Learned estimates of DFT results for materials that may not exist (not calculations):

Within ML-r²SCAN, Ti4In3Si (titanium indium silicide) (space group Pmm2, #25) is found to have an unscreened intraband plasma energy of 2.53 eV.
Sr3Ga4 (space group I4/mmm) was studied in ML-r²SCAN, where its unscreened intraband plasma energy equals 2.95 eV.
the La-Cu-Zn-In compound La2Cu4ZnIn (space group P-3m1, #164) was studied in ML-r²SCAN, where its unscreened intraband plasma energy equals 4.15 eV.
Within ML-r²SCAN, the La-Ni-Cu-Mg compound LaNiCuMg (space group F-43m, #216) is found to have an unscreened intraband plasma energy of 4.44 eV.
Within ML-r²SCAN, Nb3WSi4 (space group Pm) is found to have an unscreened intraband plasma energy of 3.57 eV.
the Ho-Y-Sc-Bi compound HoY2ScBi4 (space group C222, #21) was studied in ML-r2SCAN+rVV10, where its unscreened intraband plasma energy equals 2.05 eV.
Within ML-r²SCAN, the Cu-Au-In compound CuAu14In (space group Amm2, #38) is found to have an unscreened intraband plasma energy of 7.24 eV.
Within ML-r²SCAN, the Zr-Cr-Ga-Al compound ZrCr4Ga2Al (space group R3m, #160) is found to have an unscreened intraband plasma energy of 2.14 eV.
Within ML-r²SCAN, the Hf-Nb-Mo compound Hf8NbMo2 (space group C2/m, #12) is found to have an unscreened intraband plasma energy of 3.10 eV.
Within ML-r²SCAN, the Bi-Ag-Ga compound Bi2Ag5Ga5 (space group Pmmm, #47) is found to have an unscreened intraband plasma energy of 5.93 eV.
Within ML-r²SCAN, Sc4SnC2Bi (space group P-6m2) is found to have an unscreened intraband plasma energy of 4.52 eV.
Within ML-r²SCAN, the Mg-Hf-Pt compound Mg4HfPt5 (space group P4/nmm, #129) is found to have an unscreened intraband plasma energy of 5.82 eV.
BaCo4NiPd2N2 (space group I-4m2) was studied in ML-r²SCAN, where its unscreened intraband plasma energy equals 2.33 eV.
Within ML-r²SCAN, the Co-Ni-Cu-Zr compound CoNiCuZr (space group F-43m, #216) is found to have an unscreened intraband plasma energy of 3.51 eV.
Within ML-r²SCAN, LaNi4Ge2 (lanthanum nickel germanide) (space group R-3m, #166) is found to have an unscreened intraband plasma energy of 4.19 eV.
the La-Co compound La2Co (space group C2/m, #12) was studied in ML-r²SCAN, where its unscreened intraband plasma energy equals 2.77 eV.
the La-Al-W compound La3AlW (space group P63/mmc, #194) was studied in ML-r2SCAN+rVV10, where its unscreened intraband plasma energy equals 2.80 eV.
Within ML-r²SCAN, ZrTiInTeAu16 (space group P-6m2, #187) is found to have an unscreened intraband plasma energy of 3.59 eV.
the Ca-Mn-In-Ir compound CaMnIn2Ir5 (space group I4/mmm, #139) was studied in ML-r²SCAN, where its unscreened intraband plasma energy equals 3.44 eV.
HfNb2P (hafnium niobium phosphide) (space group Immm, #71) was studied in ML-r²SCAN, where its unscreened intraband plasma energy equals 4.18 eV.
Within ML-r²SCAN, Ir2CrSb (iridium chromium antimonide) (space group I4/mmm, #139) is found to have an unscreened intraband plasma energy of 2.77 eV.
the Ni-Zn-Ga compound Ni2Zn2Ga (space group C2/m, #12) was studied in ML-r²SCAN, where its unscreened intraband plasma energy equals 6.37 eV.
Within ML-r²SCAN, the Zr-Ta-Ga compound ZrTaGa (space group P4/nmm, #129) is found to have an unscreened intraband plasma energy of 4.57 eV.
Within ML-r²SCAN, CoSnSi2 (cobalt tin silicide) (space group P-3, #147) is found to have an unscreened intraband plasma energy of 3.66 eV.
Within ML-r²SCAN, the La-Zn-Bi compound LaZn2Bi2 (space group P4/nmm, #129) is found to have an unscreened intraband plasma energy of 4.40 eV.
Within ML-r²SCAN, the Ca-Rh-Ga compound Ca2RhGa2 (space group C2/m, #12) is found to have an unscreened intraband plasma energy of 3.24 eV.
Within ML-r²SCAN, the Ca-Mg-Sn compound CaMgSn (space group P63/mmc, #194) is found to have an unscreened intraband plasma energy of 1.67 eV.
Within ML-r²SCAN, the Sc-Cu-Ba compound ScCuBa2 (space group I4/mmm, #139) is found to have an unscreened intraband plasma energy of 2.43 eV.
Within ML-r²SCAN, Y3HoZn2In3Cu3 (space group P-3m1) is found to have an unscreened intraband plasma energy of 3.45 eV.
Within ML-r²SCAN, Hf3Cu4C2 (space group P-62m) is found to have an unscreened intraband plasma energy of 2.91 eV.
Sn6MnS5 (tin manganese sulfide) (space group C2/m, #12) was studied in ML-r2SCAN+rVV10, where its unscreened intraband plasma energy equals 1.85 eV.
ordered SrCu2Si1.5Ge0.5 (space group P-4m2, #115) was studied in ML-r²SCAN, where its unscreened intraband plasma energy equals 5.58 eV.